Estimates, from a fitted model

Each compound, then its ML-estimated band gap energy [electron volts]
Cu1.3Ag0.5S: 1.49
Ba1.6Ca0.4MnAg1.86Se2O2: 1.31
Cs2WO0.6Cl5.4: 1.24
HgH2 (mercuric hydride): 3.70
GaSb3Te4: 0.48
Pb0.5Sn0.5F2: 4.35
Al4Cu3EuO12: 1.62
Cs2CuCl2.23Br1.77: 1.94